{"formula": "LiGa(111) on La2O2S(0001), coincidence cell 3", "xc": "ML-r2SCAN+rVV10", "remark": "this method failed a lab check", "work of separation [J/m²]": 0.80}